Values estimated by a neural network for known or invented materials (not simulated directly)

Formula, Symmetry, Method, DFT (RPBE) adsorption energy for H* [eV]
rhombohedral Ti10In2Ga3As2N3(01-12) surface, R32, ML-RPBE, -0.52